Estimates, from a fitted model

# ML-estimated highest optical phonon frequency [cm⁻¹]; ML-estimated linear thermal expansion coefficient [10⁻⁶/K]
Bi0.36Sb1.64Te3 | 160, 16.5
FeCsO2 | 710, 14.6
PSbPt5 | 340, 10.6
Ca(FeP3)4 | 500, 9.0
K4ZnSb2 | 280, 30.8
AlAs0.4P0.6 | 440, 3.7
Zn2Si | 260, 13.6
ZnScSe(BSe3) | 680, 10.7
TaIrS4 | 420, 9.4
NaNi2N7 | 1800, 23.7
FeSbI6 | 190, 28.4
NaCoPHO5 | 2300, 12.9
MnPS0.87Se2.13 | 550, 12.4
Sr1.9Ca0.1Cu0.97Te0.89O6 | 750, 10.8
PrBO3 | 1300, 13.5
Ca7Mo2RuO15 | 810, 11.0